Surrogate-model predictions

gallium nitride GaN, interstitial Cr atom adjacent to Ti at the Ga position (Crᵢ–Ti_Ga)
functional: ML-estimated HSE06
E_bind (positive means attraction) for (Ti_Ga–Crᵢ)⁺² formed from Ti_Ga⁺¹ + Crᵢ⁺¹: -0.15 eV

theta-Al₂O₃, Li at the Al position adjacent to Br at the O position (Li_Al–Br_O)
functional: ML-HSE06
E_bind (positive means attraction) for (Br_O–Li_Al)⁰ formed from Br_O⁺¹ + Li_Al⁻¹: 2.28 eV

tungstenite (WS₂) [P6₃/mmc], Ta at the W position adjacent to Na at the W position (Ta_W–Na_W)
functional: ML-predicted HSE06
E_bind (positive means attraction) for (Na_W–Ta_W)⁻³ formed from Na_W⁻² + Ta_W⁻¹: -0.74 eV

gallium arsenide GaAs, Ca at the Ga position adjacent to C at the As position (Ca_Ga–C_As)
functional: estimated HSE06
E_bind (positive means attraction) for neutral pair from neutral constituents: -0.04 eV